Machine-learning estimates, not calculations

According to ML-HSE06, the Se_O-Si_Hf pair in monoclinic HfO2 (remark: shallow levels aren't counted) has a transition level above valence band (+4/+2) of 1.63 eV.